Estimates for ideal, clean interfaces

beryllium sulfide (100) [F-43m] covered by palladium(100) [Fm-3m] by ML-r²SCAN+rVV10 (remark: this method failed a lab check: work of separation) → work of separation 1.83 J/m^2